amorphous Zn0.58Sr0.31Al0.11Ox | ML-r2SCAN (remark: a learned potential made the glass) | per-atom formation energy -2.26 eV/atom
(012)-oriented Ca4Zn3Al surface (Pmm2) | ML-r2SCAN+rVV10 | E_vac − E_F 3.08 eV
MgHfZr4N6 (R-3m), (10-14) surface | ML-r2SCAN | E_vac − E_F 2.18 eV
amorphous silicon zirconium oxynitride (Si0.93Zr0.07O0.669N0.887) | ML-r2SCAN with HSE06's shift (remark: a learned potential made the glass; this method failed a lab check) | estimated Tauc optical gap 3.87 eV